Estimates, from a fitted model

# ML-estimated zero-frequency dielectric constant; ML-estimated thermal conductivity κ [W/(cm K)]; ML-estimated shear modulus [GPa]
PdCoF3.6Cl0.4: 5.8 0.0288 25.9
LaNdO3: 28.7 0.0218 59
Ge3Mn3O12Te2: 10.0 0.0206 34.5
Pa-3 PbAs1.94P0.06O7: 10.5 0.0388 36.1
tellurium diiodide: 12.2 0.0085 7.6
Y2MnCoS6: 16.5 0.0155 35.5
BaSe7Tl3Yb3: 19.8 0.0077 21.2
GaGd4NbO10: 21.9 0.0130 69